Estimated by a model fitted to DFT

{"compound": "molybdenum monocarbide (11-20)/pentamolybdenum trisilicide (100) interface", "method": "ML-r2SCAN+rVV10", "work of separation [J/m²]": 4.33}
{"compound": "Nb₅N₆ (0001)/lanthanum dihydride (111) interface", "method": "ML-r2SCAN+rVV10", "work of separation [J/m²]": 1.4}
{"compound": "Nb₃Pt (110)/A15 tungsten (110) interface", "method": "ML-r2SCAN+rVV10", "work of separation [J/m²]": 7.29}
{"compound": "lutetium monosulfide (100)/iridium oxide (100) interface", "method": "ML-r2SCAN+rVV10", "work of separation [J/m²]": 3.9}